| formula | space group | functional | remark | top optical phonon [cm⁻¹] |
|---|---|---|---|---|
| NaIn₅S₈ | F-43m | ML-r²SCAN | without LO-TO splitting | 348 |
| Co8AgS8 | Fm-3m | ML-r²SCAN | without LO-TO splitting | 434 |
| Zn₃Be₁₂GeSe₁₆ | I-43m | ML-r²SCAN | without LO-TO splitting | 571 |
| Sr₈Ca₄Ti₃As₁₂ | R3 | ML-r²SCAN | without LO-TO splitting | 317 |
| Zn₄Si₃GeAs₆P₂ | P-6 | ML-r2SCAN+rVV10 | without LO-TO splitting | 464 |
| LaBi4Fe5O15 | P1 | ML-r2SCAN+U | without LO-TO splitting | 685 |
| PdMnMoO₆ | P312 | ML-r2SCAN+U | without LO-TO splitting | 728 |
| Y₆Th₆S₇O₁₄ | Imm2 | ML-PBE0 | without LO-TO splitting | 613 |
| LaMnS₃ | P-4m2 | ML-r²SCAN | without LO-TO splitting | 331 |
| Mg₃Zn₁₂AlOF₃₁ | P1 | ML-r2SCAN+rVV10 | without LO-TO splitting | 627 |
| copper dibromide | C2/m | ML-r2SCAN+rVV10 | without LO-TO splitting | 243 |
| AuS₂O₆F₂ | P-1 | ML-r2SCAN+rVV10 | without LO-TO splitting | 1288 |
| Ta5Fe4P4 | I4/m | ML-r²SCAN | without LO-TO splitting | 426 |
| Si₈C₈H₃ | P6₃ | ML-r²SCAN | without LO-TO splitting | 1806 |
| AcBiP₂O₈ | Pnnm | ML-r²SCAN | without LO-TO splitting | 1152 |
| lithium magnesium orthosilicate | I-42m | ML-r²SCAN | without LO-TO splitting | 884 |
| Cd₂Zn₂Te₃S | C2 | ML-r2SCAN+rVV10 | without LO-TO splitting | 284 |
| Ag₂SeF₆ | C2/m | ML-r²SCAN | without LO-TO splitting | 506 |
| Sr₆MnV₅Zn₅Cu | Cmmm | ML-r²SCAN | without LO-TO splitting | 274 |
| Ir3TiGe4O12 | R3m | ML-HSE06 | without LO-TO splitting | 823 |
| Sc6Co7 | R-3m | ML-r²SCAN | without LO-TO splitting | 293 |
| SrPtSeO6 | P312 | ML-r²SCAN | without LO-TO splitting | 688 |
| BaZr3Ru4O9 | P2 | ML-r²SCAN | without LO-TO splitting | 700 |
| NaBiMo₂O₈ | C2/m | ML-HSE06 | without LO-TO splitting | 959 |